Machine-learning estimates, not calculations

{"formula": "CuAu-I ordered InGaAs2", "case": "Cl substituting for As immediately neighbouring the C_In substitutional defect, an ordered alloy", "xc": "ML-HSE06", "binding energy (positive if they attract) (C_In(+1) + Cl_As(+2) → C_In–Cl_As(+3)) [eV]": -0.04}
{"formula": "rutile SnO2", "sg": "P42/mnm", "case": "Hf_Sn substitutional defect and one Co atom in an interstitial position on neighbouring sites", "xc": "ML-HSE06", "defect-pair binding energy for Hf_Sn(0) + Co_i(+2) → Hf_Sn–Co_i(+2) [eV]": 0.2}
{"formula": "bulk 2H-WS2", "case": "C_S-Na_i pair", "xc": "ML-estimated HSE06", "remark": "shallow levels aren't counted", "transition level above valence band (0/-1) [eV]": 0.63}
{"formula": "Al2O3", "case": "interstitial N atoms in charge state +3, θ-phase", "xc": "ML-HSE06", "diffusion barrier [eV]": 1.3}
{"formula": "alpha-quartz SiO2", "sg": "P3221", "case": "single Al atom replacing Si in the first coordination shell of Na at a site normally held by Si", "xc": "ML-predicted HSE06", "binding energy of the -3 complex [eV]": -0.99}
{"formula": "cubic BN", "case": "extra, interstitial F atom beside C at a N site", "xc": "surrogate HSE06", "reaction energy gain for C_N(-1) + F_i(+1) → C_N–F_i(0) [eV]": 2.79}
{"formula": "alpha-GaN", "case": "Ge on Ga's site next to interstitial Mn", "xc": "surrogate HSE06", "remark": "shallow levels aren't counted", "+2/+1 thermodynamic level (from VBM) [eV]": 1.8}
{"formula": "β-Ga2O3", "sg": "C2/m", "case": "vacancy of Ga next to interstitial Ni", "xc": "ML-predicted HSE06", "association energy for v_Ga(-1) + Ni_i(+2) → v_Ga–Ni_i(+1) [eV]": 3.05}
{"formula": "bixbyite In2O3", "sg": "Ia-3", "case": "interstitial H paired with the Co_i defect at nearest-neighbour distance", "xc": "surrogate HSE06", "remark": "shallow levels aren't counted", "thermodynamic +4/+3 level above the valence band [eV]": 0.39}
{"formula": "SiGe, ordered as zinc blende (the real alloy is random)", "case": "In substituting for Ge paired with a Mg_Ge substitution", "xc": "ML-estimated HSE06", "remark": "shallow levels aren't counted", "transition level above valence band (-1/-3) [eV]": 0.71}
{"formula": "monoclinic HfO2", "sg": "P21/c", "case": "complex of calcium at a hafnium site and substitutional calcium on the hafnium sublattice", "xc": "estimated HSE06", "remark": "shallow levels aren't counted", "thermodynamic charge transition level (-2/-4) from the valence band [eV]": 2.04}
{"formula": "zinc-blende ZnTe", "case": "Ta on the Zn site paired with a Zn vacancy carrying total charge -1", "xc": "ML-r2SCAN", "kinetic barrier to long-range diffusion [eV]": 1.58}
{"formula": "GaP", "sg": "F-43m", "case": "Sr_Ga-V_Ga pair in charge state -4, zinc-blende", "xc": "estimated HSE06", "rate-limiting migration barrier [eV]": 2.42}
{"formula": "rutile (TiO2)", "case": "arsenic replacing an oxygen atom paired with the titanium vacancy", "xc": "estimated HSE06", "remark": "shallow levels aren't counted", "transition level above valence band (+3/+1) [eV]": 1.42}
{"formula": "2H-MoS2", "sg": "P63/mmc", "case": "interstitial Co next to interstitial Mn", "xc": "estimated HSE06", "binding energy (positive if they attract) (between neutral defects) [eV]": 0.53}
{"formula": "monoclinic ZrO2", "case": "nearest-neighbour pair of As substituting for Zr and the As-on-Zr substitution", "xc": "ML-HSE06", "energy released by the reaction As_Zr(+1) + As_Zr(+1) → As_Zr–As_Zr(+2) [eV]": 0.38}
{"formula": "4H-SiC", "case": "Mg replacing a Si atom beside H replacing a C atom", "xc": "estimated HSE06", "binding energy of the neutral pair [eV]": 2.45}
{"formula": "bulk 2H-WSe2", "case": "one Hf atom in place of a host W atom immediately neighbouring the Li_W substitutional defect", "xc": "ML-predicted HSE06", "Fermi-level-dependent binding energy at the conduction band's bottom [eV]": -1.23}
{"formula": "cubic InP", "sg": "F-43m", "case": "substitutional Ga on the P site adjacent to the Ga-on-P substitution", "xc": "ML-estimated HSE06", "fixed-charge binding energy for Ga_P(0) + Ga_P(0) → Ga_P–Ga_P(0) [eV]": 0.85}
{"formula": "NiSi", "sg": "Pnma", "case": "Ni-site Ba with an adjacent Ni vacancy, orthorhombic", "xc": "ML-predicted r2SCAN", "activation energy for migration [eV]": 2.44}
{"formula": "hexagonal La2O3", "sg": "P-3m1", "case": "S_O substitutional defect in the first coordination shell of the Ge-on-La substitution", "xc": "ML-estimated HSE06", "stabilization energy of the pair in Ge_La(-1) + S_O(0) → Ge_La–S_O(-1) [eV]": 1.13}
{"formula": "Hf0.5Zr0.5O2 in hafnia's polar orthorhombic form, with Hf and Zr in alternate (001) planes", "case": "F_O-Si_Hf pair", "xc": "estimated HSE06", "remark": "shallow levels aren't counted", "-3/-5 level relative to the VBM [eV]": 5.42}
{"formula": "Si", "sg": "Fd-3m", "case": "C migration by the interstitial mechanism, diamond-cubic, charge -1", "xc": "ML-r2SCAN", "activation energy for migration [eV]": 0.62}
{"formula": "2H-AlN", "case": "complex of B at a site normally held by Al and As on the N sublattice at nearest-neighbour separation", "xc": "estimated HSE06", "binding energy for As_N(0) + B_Al(0) → As_N–B_Al(0) [eV]": 1.19}